# Estimates from a network trained on simulations for known or invented materials

amorphous Hf62Zr23Si15 oxide by ML-DFT (r2SCAN) (remark: a learned potential made the glass) → ε(0) 17.2
a-Hf0.53Sr0.24Si0.15Zr0.08Ox by ML-DFT (r2SCAN) (remark: a learned potential made the glass) → ε(0) 14.6